## β-(AlₓIn₁₋ₓ)₂O₃ (x = 0.75)/β-Al₁.₂₅In₀.₅Ga₀.₂₅O₃ heterostructure (substrate: β-Al₀.₂₅Ga₁.₇₅O₃(−201))
an ML model of a dielectric-dependent hybrid+SOC results
remark: this method failed a lab check
conduction band discontinuity ΔE_c (positive if higher in β-Al₁.₂₅In₀.₅Ga₀.₂₅O₃): -0.38 eV

## NaNbO₃/NaTaO₃ heterostructure (substrate: SrTiO₃(001))
an ML model of a dielectric-dependent hybrid+SOC results
remark: this method failed a lab check
conduction band discontinuity ΔE_c (positive if higher in NaTaO₃): 0.75 eV

## KTa0.25Sb0.75O3/K0.5Ag0.5NbO3 on LaAl0.25In0.75O3(001)
an ML model of a dielectric-dependent hybrid+SOC results
remark: this method failed a lab check
conduction band discontinuity ΔE_c (positive if higher in K₀.₅Ag₀.₅NbO₃): 0.66 eV

## La₀.₅Y₀.₅Al₀.₅In₀.₅O₃/NaSbO₃ heterostructure (substrate: K₀.₅Na₀.₅Ta₀.₂₅Nb₀.₇₅O₃(001))
an ML model of a dielectric-dependent hybrid+SOC results
remark: this method failed a lab check
conduction band discontinuity ΔE_c (positive if higher in NaSbO₃): -3.78 eV

## AgNbO₃/NaTaₓSb₁₋ₓO₃ (x = 0.25) heterostructure (substrate: SrHf₀.₅Ge₀.₅O₃(001))
an ML model of a dielectric-dependent hybrid+SOC results
remark: this method failed a lab check
conduction band discontinuity ΔE_c (positive if higher in NaTa₀.₂₅Sb₀.₇₅O₃): 0.30 eV

## β-Al0.5Ga1.5O3/β-Al0.25In0.25Ga1.5O3 on β-Al0.5In0.5GaO3(010)
an ML model of a dielectric-dependent hybrid+SOC results
remark: this method failed a lab check
conduction band discontinuity ΔE_c (positive if higher in β-Al₀.₂₅In₀.₂₅Ga₁.₅O₃): -0.40 eV

## LaScO₃/PbHfₓTi₁₋ₓO₃ (x = 0.25) heterostructure (substrate: SrZr₀.₅Hf₀.₅O₃(001))
an ML model of a dielectric-dependent hybrid+SOC results
remark: this method failed a lab check
conduction band discontinuity ΔE_c (positive if higher in PbHf₀.₂₅Ti₀.₇₅O₃): -2.70 eV

## SrZrₓHf₁₋ₓO₃ (x = 0.25)/AgSbO₃ heterostructure (substrate: SrTiO₃(001))
an ML model of a dielectric-dependent hybrid+SOC results
remark: this method failed a lab check
conduction band discontinuity ΔE_c (positive if higher in AgSbO₃): -4.04 eV

## SrₓPb₁₋ₓHfO₃ (x = 0.5)/PbTiO₃ heterostructure (substrate: SrTiO₃(001))
an ML model of a dielectric-dependent hybrid+SOC results
remark: this method failed a lab check
conduction band discontinuity ΔE_c (positive if higher in PbTiO₃): -1.36 eV

## Sr0.5Pb0.5HfO3/CaSnO3 on Ba0.5Ca0.5HfO3(001)
an ML model of a dielectric-dependent hybrid+SOC results
remark: this method failed a lab check
conduction band discontinuity ΔE_c (positive if higher in CaSnO₃): -1.23 eV

## SrHfO3/KNbO3 on KTa0.5Nb0.5O3(001)
an ML model of a dielectric-dependent hybrid+SOC results
remark: this method failed a lab check
conduction band discontinuity ΔE_c (positive if higher in KNbO₃): -3.05 eV

## La0.5Y0.5Sc0.75Lu0.25O3/LaScO3 on PbSnO3(001)
an ML model of a dielectric-dependent hybrid+SOC results
remark: this method failed a lab check
conduction band discontinuity ΔE_c (positive if higher in LaScO₃): -0.21 eV